Machine-learning estimates, not calculations

- monoclinic HfO2, Sc_Hf–Si_Hf complex: ML-HSE06 (remark: shallow levels aren't counted) (-1/-2) thermodynamic transition level above the valence band edge 4.89 eV